Estimates from a network trained on simulations for possibly hypothetical materials (not calculations):

We ran ML-r2SCAN+rVV10 on TiTc(111) [Pm-3m] on a NaHF2(01-12) [R-3m] substrate (remark: this method failed a lab check) and found that its work of separation is 0.60 J/m².
When TiRu(100) [Pm-3m] on a Cu(100) [Fm-3m] substrate is calculated with ML-r2SCAN+rVV10 (remark: this method failed a lab check), the work of separation is 3.80 J/m².
We ran ML-r2SCAN+rVV10 on Cs2PtCl6(111) [Fm-3m] on a ZnRh2O4(110) [Fd-3m] substrate (remark: this method failed a lab check) and found that its work of separation is 0.70 J/m².
When BaTiO3(010) [Amm2] on a BaTi2O5(10-1) [C2] substrate is calculated with ML-r2SCAN+rVV10 (remark: this method failed a lab check), the work of separation is 2.06 J/m².
When NiSb(10-10) [P63/mmc] on a MnAs(10-10) [P63/mmc] substrate, lattice match 2 is calculated with ML-r2SCAN+rVV10 (remark: this method failed a lab check), the work of separation is 1.22 J/m².
When P63/mmc Re(0001) on I4/mmm La2O2Te(101), fit 4 is calculated with ML-r2SCAN+rVV10 (remark: this method failed a lab check), the work of separation is 1.13 J/m².
We ran ML-r2SCAN+rVV10 on AlN(10-10) [P63mc] on an Ag2SiO3(010) [P212121] substrate (remark: this method failed a lab check) and found that its work of separation is 2.42 J/m².
When R-3m TlBiTe2(11-20) on Pbam Ca2SnO4(010), fit 2 is calculated with ML-r2SCAN+rVV10 (remark: this method failed a lab check), the work of separation is 0.93 J/m².
We ran ML-r2SCAN+rVV10 on FeF2(001) [P42/mnm] on a Hf2N2S(01-11) [P-3m1] substrate (remark: this method failed a lab check) and found that its work of separation is 1.45 J/m².
When NbP(001) [I41md] on a KO(010) [Cmce] substrate is calculated with ML-r2SCAN+rVV10 (remark: this method failed a lab check), the work of separation is 2.12 J/m².
We ran ML-r2SCAN+rVV10 on Cmcm NiB(010) on P-4m2 AlGaAs2(001) [zincblende (100)] (remark: this method failed a lab check) and found that its work of separation is 1.34 J/m².
We ran ML-r2SCAN+rVV10 on Hf2Te(100) [C2/m] on a CuInSe2(110) [I-42d] substrate (remark: this method failed a lab check) and found that its work of separation is 1.31 J/m².
We ran ML-r2SCAN+rVV10 on P42/mnm TaO2(110) on R-3m BaTiF6(10-10) (remark: this method failed a lab check) and found that its work of separation is 1.03 J/m².
When I41md TaP(001) on Pn-3m SiC2N4(110) is calculated with ML-r2SCAN+rVV10 (remark: this method failed a lab check), the work of separation is 1.85 J/m².
When P42/nmc ZrO2(100) on I-42d CuGaS2(103) is calculated with ML-r2SCAN+rVV10 (remark: this method failed a lab check), the work of separation is 1.27 J/m².
When Co2Si(001) [Pnma] on a PtSn(10-10) [P63/mmc] substrate is calculated with ML-r2SCAN+rVV10 (remark: this method failed a lab check), the work of separation is 2.49 J/m².
When Ccce AuSn4(010) on Fm-3m PbS(111), fit 2 is calculated with ML-r2SCAN+rVV10 (remark: this method failed a lab check), the work of separation is 0.46 J/m².
We ran ML-r2SCAN+rVV10 on MgCl2(0001) [P-3m1] on a Cu3VSe4(110) [P-43m] substrate, lattice match 2 (remark: this method failed a lab check) and found that its work of separation is 0.21 J/m².
We ran ML-r2SCAN+rVV10 on CoS2(100) [Pa-3] on a Cu(100) [Fm-3m] substrate, lattice match 3 (remark: this method failed a lab check) and found that its work of separation is 1.64 J/m².
When Ge4As2Te7(0001) [R-3m] on an AlSb(111)B [F-43m] substrate is calculated with ML-r2SCAN+rVV10 (remark: this method failed a lab check), the work of separation is 0.45 J/m².
We ran ML-r2SCAN+rVV10 on W(110) [Im-3m] on a ScAuSn(110) [F-43m] substrate (remark: this method failed a lab check) and found that its work of separation is 3.58 J/m².
When MoSi2(101) [I4/mmm] on a SiO2(01-11) [P3221] substrate is calculated with ML-r2SCAN+rVV10 (remark: this method failed a lab check), the work of separation is 1.53 J/m².
We ran ML-r2SCAN+rVV10 on Co2MnSi(111) [Fm-3m] on a SrF2(111) [Fm-3m] substrate (remark: this method failed a lab check) and found that its work of separation is 0.87 J/m².
We ran ML-r2SCAN+rVV10 on CaO2H2(0001) [P-3m1] on a Te(10-10) [P3121] substrate (remark: this method failed a lab check) and found that its work of separation is 0.22 J/m².
We ran ML-r2SCAN+rVV10 on P6/mmm TaB2(0001) on F-43m ScNiSb(110) (remark: this method failed a lab check) and found that its work of separation is 3.46 J/m².
We ran ML-r2SCAN+rVV10 on Cd2GeAs4(001) [Pnma] on a KPrS2(10-14) [R-3m] substrate (remark: this method failed a lab check) and found that its work of separation is 0.42 J/m².
We ran ML-r2SCAN+rVV10 on ZrTe2(0001) [P-3m1] on a Te4O9(0001) [R-3] substrate (remark: this method failed a lab check) and found that its work of separation is 0.27 J/m².
We ran ML-r2SCAN+rVV10 on P63/mmc TaS2(0001) on P42/nmc ZrO2(001), fit 3 (remark: this method failed a lab check) and found that its work of separation is 0.34 J/m².
We ran ML-r2SCAN+rVV10 on Pbcn W2C(101) on P63/mmc MoSe2(0001) (remark: this method failed a lab check) and found that its work of separation is 1.49 J/m².
When Fm-3m Ir(111) on I-42d CuGaSe2(101) is calculated with ML-r2SCAN+rVV10 (remark: this method failed a lab check), the work of separation is 1.89 J/m².
When TaC(100) [Fm-3m] on a CuInS2(101) [I-42d] substrate is calculated with ML-r2SCAN+rVV10 (remark: this method failed a lab check), the work of separation is 1.00 J/m².
When Ca2PI(10-14) [R-3m] on a BAs(110) [F-43m] substrate is calculated with ML-r2SCAN+rVV10 (remark: this method failed a lab check), the work of separation is 0.62 J/m².